This document contains no calculations or measurements, only machine-learned estimates of what each named method would give. Some random noise has been added.

The ML-predicted HSE06 data give the complex binding energy (energy released on pairing) for neutral pair from neutral constituents for Ge-site Mg complexed with a vanadium interstitial defect in zinc-blende Si0.5Ge0.5 (F-43m, ordered mixed crystal) as 1.95 eV.
With the ML-predicted r²SCAN functional, the relaxed film-substrate work of separation for the Pd(111)-on-WC-terminated W2C(110) interface carrying S at a coverage of 2/3 ML (remark: not checked against measurements) works out to about 1.4 J m⁻².
The predicted relaxed work of adhesion for Pt3Sn(111) bonded to CaF2(111) with 1/2 ML of F in between (remark: this method failed a lab check: a work of adhesion's change between two substrates), using ML-predicted r2SCAN+rVV10, is about 0.5 J m⁻².
System: the Mo–vacancy complex (Mo_Si–V_N) in sinoite (disilicon dinitride oxide); functional: ML-predicted HSE06; binding energy (positive if they attract) (between neutral defects): 3.8 eV.
With the ML-predicted HSE06 functional, the pair binding energy (neutral defects, energy released on pairing) for F on O's site next to W on Zr's site in monoclinic ZrO2 (P21/c) works out to 2.6 eV.
The value we adopt for the ML-predicted r²SCAN interfacial dopant segregation energy of the V/SiGe(110) interface with Zn on the Si sublattice (remark: an idealized interface) is about -1.34 eV.
What does ML-predicted HSE06 give for the association energy (neutral pair from neutral constituents, positive means attraction) of scandium at an interstitial site neighboring titanium at an interstitial site (Sc$_{\mathrm{i}}$–Ti$_{\mathrm{i}}$) in diamond cubic Si? 0.9 eV.
The relaxed work of separation (impurity left on the energetically preferred surface) obtained with ML-predicted r²SCAN for the In(101)/rock salt-type TaN(110) interface with 7.3e14 atoms/cm² of B (remark: not checked against measurements) is about 1.3 J m⁻².
The short answer is that the ML-predicted HSE06 interstitial trapping energy (energy before capture minus energy after, neutral charge states throughout) for an extra Cr atom between lattice sites added to a complex of one vacancy and four Se on adjoining lattice sites in diamond-cubic Ge (Fd-3m) is 1.9 eV.
Estimated Eb for neutral pair from neutral constituents (positive = bound) for an O interstitial next to a Pd interstitial in silicon-I (ML-predicted HSE06): 0.87 eV.
We consider the defect in elemental silicon made by adding an interstitial Zn atom to the Ga4V complex, for which the ML-predicted HSE06 trap binding energy (last interstitial only, all species neutral, positive if trapped) is 2.8 eV.
System: the iron-niobium pair (Fe(Ge)–Nb(Ge)) in zincblende Si₀.₅Ge₀.₅ (F-43m, No. 216, ordered alloy phase); functional: ML-predicted HSE06; association energy (neutral pair from neutral constituents, positive if bound): 1.5 eV.
For a system consisting of a pair made of the Zn interstitial and the vanadium interstitial in 2H-WSe2, the ML-predicted HSE06 binding energy (positive if they attract) (between neutral defects) is about 1.13 eV.
The short answer is that the ML-predicted HSE06 interstitial detachment energy (cost of moving the added interstitial far from the cluster, all species neutral) for Ge containing an extra Co atom between lattice sites attached to a vacancy whose nearest neighbours include one Bi is about 2.6 eV.
The ML-predicted r2SCAN+rVV10 work of separation for an overlayer of Re(0001) on VB(111) with 4.8 atoms of S per square nanometre at the buried interface (remark: this method has passed no lab check, and failed one on pairs that react) is 2.4 J m⁻².
The binding energy of the complex (neutral pair from neutral constituents, positive = bound) for a niobium–chlorine defect pair (Nb_{i}–Cl_{i}) in baddeleyite (zirconia), according to ML-predicted HSE06, is about 3.7 eV.
The binding energy (positive if they attract) (between neutral defects) obtained with ML-predicted HSE06 for H_{Se}-Ni_{W} in 2H-WSe₂ is 1.7 eV.
